# A fitted model's guesses (not simulated directly)

We ran ML-r²SCAN on melt-quenched amorphous Fe48Co9B43 (at.%) (remark: a learned potential made the glass; the modulus is about 15% above a fully relaxed glass's) and found that its Young's modulus E is 231 GPa. We ran ML-r²SCAN with HSE06 band edges on a Ta atom occupying a U lattice site (Ta_U) in rubidium cerium uranium selenide Rb2Ce2USe6 [C2/m, No. 12] (at the chemical potential limit most favorable to the defect) (remark: further charges may be stable) and found that its midgap formation energy is 0.95 eV. When melt-quenched amorphous Mg0.68Si0.32O1.205N0.077 is calculated with ML-HSE06 (remark: a learned potential made the glass), the estimated bandgap with tail states is 4.47 eV. When a H interstitial defect (H_i) in potassium magnesium fluoride KMgF3 [Pm-3m, No. 221] is calculated with ML-r²SCAN with HSE06 band edges (remark: further charges may be stable), the (+/0) thermodynamic transition level above the valence band edge is 6.43 eV.